compound & space group & system & method & migration energy [eV] \\
\hline
SmHS & P6$_{3}$/mmc, #194 & H vacancy migration, ion charge: 2, path: the easiest & ML-HSE06 on a learned potential's paths & 1.2 \\
Cu$_{3}$C & Pm$\bar{3}$m, #221 & Cu vacancy migration, ion charge: 1, path: the easiest & ML-HSE06 on a learned potential's paths & 0.6 \\
WTi$_{3}$N$_{6}$ & Cmc2$_{1}$, #36 & Ti vacancy migration, ion charge: 2, path: the easiest & ML-r2SCAN on a learned potential's paths & 1.8 \\
Y$_{3}$C$_{2}$Bi & P6$_{3}$/mmc, #194 & migration of the C interstitial, path: the easiest & ML-r2SCAN on a learned potential's paths & 0.9 \\
PtMo$_{3}$ & Pm$\bar{3}$n, #223 & migration of the Mo interstitial, path: the easiest & ML-r2SCAN on a learned potential's paths & 0.4 \\
gallium & Im$\bar{3}$m, #229 & migration of the Ga interstitial, path: the easiest & ML-r2SCAN on a learned potential's paths & 0.0 \\
BeCd$_{3}$Te$_{4}$ & I$\bar{4}$2m, #121 & Te vacancy migration, ion charge: -2, path: the easiest & ML-r2SCAN+rVV10 on a learned potential's paths & 1.3 \\
GeSe2 & P-3m1 & Se migration by the vacancy mechanism, path: the easiest & ML-r2SCAN+rVV10 on a learned potential's paths & 0.9 \\
PtK$_{2}$ONBr$_{5}$ & Pnma, #62 & K vacancy migration, ion charge: 1, path: the easiest & ML-HSE06 on a learned potential's paths & 0.5 \\
NiAl2O4 & P21/m & O migration by the vacancy mechanism, charge: -2, path: the easiest & ML-r2SCAN on a learned potential's paths & 1.2 \\
Sn$_{8}$Hf$_{15}$Ge$_{8}$Sb & I4mm, #107 & migration of the Sb interstitial, path: the easiest & ML-r2SCAN on a learned potential's paths & 0.6 \\
In$_{3}$Sc$_{3}$BN$_{7}$ & P6$_{3}$cm, #185 & Sc vacancy migration, ion charge: 3, path: the easiest & ML-r2SCAN on a learned potential's paths & 2.3 \\
Ba2IrCaZn6 & Fm-3m & Ba migration by the vacancy mechanism, path: the easiest & ML-r2SCAN on a learned potential's paths & 0.8 \\
AuIr$_{2}$La$_{5}$ & I4/mcm, #140 & migration of the La interstitial, path: the easiest & ML-r2SCAN on a learned potential's paths & 0.2 \\
PbSrS$_{4}$ & P4/nbm, #125 & Pb vacancy migration, ion charge: 3, path: the easiest & ML-HSE06 on a learned potential's paths & 1.4 \\
calcium orthotellurate & R3, #146 & Te vacancy migration, ion charge: 3, path: the easiest & ML-r2SCAN on a learned potential's paths & 2.5 \\
Sr4CuO5 & I-4 & Cu migration by the interstitial mechanism, charge: 2, path: the easiest & ML-HSE06 on a learned potential's paths & 0.6 \\
In$_{2}$SbAs & P$\bar{4}$m2, #115 & migration of the As interstitial, path: the easiest & ML-r2SCAN+rVV10 on a learned potential's paths & 0.6 \\
scandium(III) selenide & Fddd, #70 & migration of the Sc interstitial, ion charge: 3, path: the easiest & ML-HSE06 on a learned potential's paths & 2.1 \\
magnesium selenide & P6$_{3}$mc, #186 & migration of the Mg interstitial, ion charge: 2, path: the easiest & ML-HSE06 on a learned potential's paths & 0.8 \\
HfC & Fm-3m & C migration by the vacancy mechanism, path: the easiest & ML-r2SCAN on a learned potential's paths & 4.7 \\
InVO3 & Pcca & V migration by the vacancy mechanism, charge: 2, path: the easiest & ML-r2SCAN on a learned potential's paths & 2.1 \\
strontium nickel molybdate & Fm$\bar{3}$m, #225 & Sr vacancy migration, ion charge: 2, path: the easiest & ML-HSE06 on a learned potential's paths & 3.3 \\
La2NiPN & P21/m & N migration by the vacancy mechanism, path: the easiest & ML-r2SCAN on a learned potential's paths & 2.0 \\